These notes report only estimates from a machine-learned model of what the named methods would give, not calculations or measurements. Some random noise has been added.

The entry for substitutional Mg on the Si site at the Si(001) face beneath a layer of TiGa3 (relaxed from COD 1533859) (remark: an idealized interface) records the ML-predicted r2SCAN best-site segregation energy as -2.6 eV.
Note that the ML-predicted r2SCAN interfacial segregation energy (energy at the preferred interface site, taking the semiconductor interior as zero) for a single B atom replacing Si at the interface of Si(110) with an overlayer of ScCo (relaxed from COD 1523971) (remark: an idealized interface) is -1.02 eV.
According to ML-predicted r2SCAN, the dopant segregation energy for the Ru interstitial at the plane of contact between TiCu2Al (relaxed from COD 1541231) and Si(111) (remark: an idealized interface) equals -2.4 eV.
With ML-predicted r2SCAN, the segregation energy (best interface site versus semiconductor bulk, negative values favour pile-up) for amorphous ScTaO4 on SiGe(001) with an extra F atom between lattice sites at the interface (remark: an idealized interface; a learned potential made the glass) is -1.8 eV.
The table lists the ML-predicted r2SCAN dopant segregation energy (best interface site relative to the semiconductor interior, negative if the interface is preferred) for the Ga (α-gallium)/SiGe(001) heterointerface hosting an interstitial Hf atom (remark: an idealized interface) as about -2.9 eV.
The ML-predicted r2SCAN value of the segregation energy per dopant atom for interstitial Au placed at the HfRh (relaxed from COD 1522742)-on-Si(001) interface (remark: an idealized interface) is -2.1 eV.
Note on the Pd_i defect in the interfacial region of Hf3Si2/Ge(111) (remark: an idealized interface): interface segregation energy with ML-predicted r2SCAN is -2.2 eV.
The interface segregation energy (referenced to the dopant inside the semiconductor, negative if the best interface site attracts it) that ML-predicted r2SCAN assigns to an interface between Ni and SiGe(110) containing one Ru atom in an interstitial position (remark: an idealized interface) is -2.44 eV.
For reference, the ML-predicted r2SCAN interface segregation energy for the Sn-on-Si substitution at the plane of contact between ScIn3 and SiGe(001) (remark: an idealized interface) is about -0.5 eV.
Our ML-predicted r2SCAN estimate of the segregation energy (final minus initial energy as the dopant leaves the semiconductor interior for the best interface site) for C at an interstitial site at the junction of amorphous SiO1.22N0.52 and Si(001) (remark: an idealized interface; a learned potential made the glass) is -1.14 eV.
The ML-predicted r2SCAN functional places the segregation energy (minimum dopant energy over interface sites minus its energy within the semiconductor) for Zn on the Ge sublattice at an interface site in the Au/Ge(001) stack (remark: an idealized interface) at -0.6 eV.
